Neural-network predictions for known or invented materials (not simulated directly)

When migration of the S interstitial in InSc2KS4 [P2/m] (path: the easiest) is calculated with ML-HSE06 on a learned potential's paths, the diffusion energy barrier is 0.67 eV.